crystal  space group  theory  shear modulus [GPa]
In2Zn2Ti3  Cmmm  ML-r²SCAN  64